According to ML-r2SCAN+rVV10, F-43m TiCoSb(100) grown on P-3m1 Ge2Sb2Te5(0001) (remark: this method failed a lab check) has an ideal work of separation of 1.4 J/m^2.

According to ML-r2SCAN+rVV10, P6_3mc AlN(0001)A grown on P-3m1 CaZn2As2(0001) (remark: this method failed a lab check) has an ideal work of separation of 1.9 J/m^2.

At the ML-r2SCAN+rVV10 level, Pnnm In4Te3(100) on R-3 MnTiO3(0001) (remark: this method failed a lab check) shows an ideal work of separation of 0.7 J/m^2.

At the ML-r2SCAN+rVV10 level, Pm-3m CsPbF3(110) on I41/a SrMoO4(001) (remark: this method failed a lab check) shows an ideal work of separation of 0.6 J/m^2.

According to ML-r2SCAN+rVV10, R-3m KLaS2(10-14) on Fm-3m MgS(100) (remark: this method failed a lab check) has an ideal work of separation of 0.6 J/m^2.

According to ML-r2SCAN+rVV10, Fm-3m Pt(110) grown on Pnma LaGaO3(001), fit 2 (remark: this method failed a lab check) has an ideal work of separation of 1.8 J/m^2.

According to ML-r2SCAN+rVV10, P63/mcm Nb5N6(0001) on R-3 MgTiO3(0001) (remark: this method failed a lab check) has an ideal work of separation of 2.0 J/m^2.

According to ML-r2SCAN+rVV10, I4/mmm Tb2O2Te(103) on P4/mmm CoPt(101) (remark: this method failed a lab check) has an ideal work of separation of 1.8 J/m^2.